Estimates, from a fitted model

Table. ML-estimated Poisson's ratio.
Co0.8Ni0.2 is 0.30
Ti₃W₆N₄ is 0.27
TaC₀.₆₉₆N₀.₁₇₄ (Fm3̄m) is 0.25
Zr₀.₅Ti₀.₅C₀.₉₄ is 0.19
Zn2PbH2O5 is 0.34
K₇Ta₀.₉₇Ni₀.₀₃As₄ is 0.29
KSrF3 is 0.28
Re₃Si₂ is 0.31